At the ML-DFT (r2SCAN) level, Pr2BaS4 (P1) shows a conduction-band polaron mass of 0.95 m0.